Estimates, from a fitted model

Table. ML-estimated volume per atom [Å³ per atom].
Na<sub>2</sub>Ca<sub>6</sub>Cr<sub>2</sub>Ru<sub>2</sub>O<sub>17</sub>: 12.76
TbCrTeO<sub>6</sub>: 12.33
TlGaSiSe<sub>4</sub>: 27.5
LuSiRu: 17.03
Li<sub>2</sub>HgSe<sub>2</sub>S: 21.8
Cs<sub>2</sub>H<sub>6</sub>C<sub>4</sub>S<sub>2</sub>O<sub>7</sub>F<sub>6</sub>: 14.24
Cs<sub>2</sub>LiGaAs<sub>2</sub>: 29.2
MoH6Si2Se2PO: 15.04
Na<sub>2</sub>PrN<sub>5</sub>O<sub>15</sub>: 12.93
MgCrAg2Cl7: 22.9
CsAuBr4: 35.5
LaCo<sub>2</sub>Sn: 19.42
NaMn<sub>3</sub>H<sub>6</sub>S<sub>8</sub>O<sub>24</sub>: 12.46
TbGa<sub>2</sub>C: 16.35
Ca<sub>2</sub>MnP<sub>2</sub>: 22.3
CaGeB<sub>2</sub>S<sub>6</sub>: 19.30
Al<sub>4</sub>Li: 18.24
La2As3I5Br21: 36.8
LiTmO2: 12.42
AlBP<sub>2</sub>H<sub>5</sub>NSe<sub>9</sub>: 20.7
C6Se2N3F8: 14.35
MnTb<sub>9</sub>Te<sub>23</sub>Co<sub>3</sub>In<sub>3</sub>: 29.2
Ge₃H₃IrI₂F₂ (P1̄, No. 2): 20.6
HoP<sub>2</sub>Rh<sub>3</sub> (#191): 14.90
NaTa<sub>6</sub>NCl<sub>18</sub>: 22.8
EuCuW2O8: 12.71
Fe<sub>0.22</sub>Cu<sub>0.78</sub>Cr<sub>2</sub>Se<sub>4</sub> (#216): 19.84
Zr<sub>2</sub>Sb<sub>0.75</sub>S<sub>0.25</sub>P: 20.0
RbLuW2O8: 13.30
AlV<sub>5</sub>: 13.97
BaCo<sub>4</sub>As<sub>4</sub>O<sub>18</sub>: 13.15
Al<sub>3</sub>Ba<sub>3</sub>HoO<sub>9</sub>: 15.40